tetragonal Ba2CaPt4In3 [P-4m2] by ML-DFT (r2SCAN) -> ε1 at 633 nm -5.3
I4/mmm WSi2(001) on Pm-3m NdZn(110), fit 2 by ML-r²SCAN+rVV10 -> contact potential difference Φ(WSi2) − Φ(NdZn) 1.30 eV